Values estimated by a neural network for real and hypothetical materials.

At the ML-r2SCAN+rVV10 with HSE06 band edges level, Pm-3m YMg(110) on Fd-3m MgSc2S4(100) (remark: this method failed a lab check) shows an electron barrier height of 0.08 eV. At the ML-r2SCAN+rVV10 with HSE06 band edges level, a cubic YB$_{12}$(111) contact on palmierite-type Ba$_3$P$_2$O$_8$(0001) (remark: this method failed a lab check) shows an electron barrier height of 4.98 eV. At the ML-r2SCAN+rVV10 with HSE06 band edges level, a rhombohedral Bi$_3$Se$_4$(0001) contact on trigonal Ge$_2$As$_2$Te$_5$(0001) (remark: this method failed a lab check) shows an electron barrier height of 0.24 eV. According to ML-r2SCAN+rVV10 with HSE06 band edges, a TaN(10$\bar{1}$0) (P$\bar{6}$2m) contact on scheelite-type CaZnF$_4$(001) (remark: this method failed a lab check) has an electron barrier height of 1.44 eV. According to ML-r2SCAN+rVV10 with HSE06 band edges, a L12 HfIr$_3$(100) contact on orthorhombic AgCuS(010) (remark: this method failed a lab check) has an electron barrier height of 0.49 eV. According to ML-r2SCAN+rVV10 with HSE06 band edges, P6/mmm LaZn5(10-10) on I4/mmm Ba3In2O6(001) (remark: this method failed a lab check) has an electron barrier height of -0.36 eV. At the ML-r2SCAN+rVV10 with HSE06 band edges level, a tetragonal Hf$_3$Ge$_2$(100) contact on tetragonal AlInAs$_2$(100) [zincblende (110)] (remark: this method failed a lab check) shows an electron barrier height of 0.58 eV. According to ML-r2SCAN+rVV10 with HSE06 band edges, a hexagonal Ti(0001) contact on cubic BP(110) (remark: this method failed a lab check) has an electron barrier height of 1.03 eV. At the ML-r2SCAN+rVV10 with HSE06 band edges level, R-3m PdCoO2(0001) on P63/mmc MoTe2(0001) (remark: this method failed a lab check) shows an electron barrier height of 0.37 eV. At the ML-r2SCAN+rVV10 with HSE06 band edges level, a trigonal Co$_2$AlSi$_2$(11$\bar{2}$0) contact on cubic GaP(100) (remark: this method failed a lab check) shows an electron barrier height of 1.47 eV. According to ML-r2SCAN+rVV10 with HSE06 band edges, a β-Mo$_2$N(001) contact on tetragonal Ga$_2$AsP(100) [zincblende (110)] (remark: this method failed a lab check) has an electron barrier height of 1.15 eV. According to ML-r2SCAN+rVV10 with HSE06 band edges, a fcc Cu(110) contact on hexagonal LaSeF(10$\bar{1}$0) (remark: this method failed a lab check) has an electron barrier height of 0.49 eV. According to ML-r2SCAN+rVV10 with HSE06 band edges, an orthorhombic NiGe(101) contact on tetragonal ZnGeAs$_2$(110) (remark: this method failed a lab check) has an electron barrier height of 0.60 eV. According to ML-r2SCAN+rVV10 with HSE06 band edges, Fm-3m Au(111) on I4/mcm BaTe2(112) (remark: this method failed a lab check) has an electron barrier height of 0.83 eV. According to ML-r2SCAN+rVV10 with HSE06 band edges, a tetragonal Zr$_3$Te(110) contact on trigonal CaMg$_2$Sb$_2$(0001) (remark: this method failed a lab check) has an electron barrier height of 0.36 eV. According to ML-r2SCAN+rVV10 with HSE06 band edges, Fm-3m Cu(100) on I-43d Bi4Si3O12(110) (remark: this method failed a lab check) has an electron barrier height of 2.06 eV. At the ML-r2SCAN+rVV10 with HSE06 band edges level, a bcc Ta(100) contact on cubic ZnGa$_2$O$_4$(100) (remark: this method failed a lab check) shows an electron barrier height of 0.48 eV. At the ML-r2SCAN+rVV10 with HSE06 band edges level, a tetragonal Zr$_2$Ni(110) contact on monoclinic Mg$_3$P$_2$O$_8$(011) (remark: this method failed a lab check) shows an electron barrier height of 2.04 eV. According to ML-r2SCAN+rVV10 with HSE06 band edges, Fm-3m Pt(100) on P-4m2 Ga2AsP(100) [zincblende (110)] (remark: this method failed a lab check) has an electron barrier height of 1.00 eV. According to ML-r2SCAN+rVV10 with HSE06 band edges, Fm-3m PtIn2(110) on Fd-3m C(110) (remark: this method failed a lab check) has an electron barrier height of 4.21 eV. According to ML-r2SCAN+rVV10 with HSE06 band edges, a BaZn(111) (Pm$\bar{3}$m) contact on orthorhombic Sb$_2$S$_3$(100), fit 2 (remark: this method failed a lab check) has an electron barrier height of 0.38 eV. At the ML-r2SCAN+rVV10 with HSE06 band edges level, a cubic TbHg(100) contact on CdSb-type ZnAs(001) (remark: this method failed a lab check; 4f levels left out) shows an electron barrier height of 0.61 eV. According to ML-r2SCAN+rVV10 with HSE06 band edges, an α-Ti$_3$AlC$_2$(0001) contact on cubic BAs(100) (remark: this method failed a lab check) has an electron barrier height of 1.18 eV. At the ML-r2SCAN+rVV10 with HSE06 band edges level, Fd-3m PrMg2(110) on I41/amd ZrSiO4(100) (remark: this method failed a lab check; 4f levels left out) shows an electron barrier height of 1.19 eV.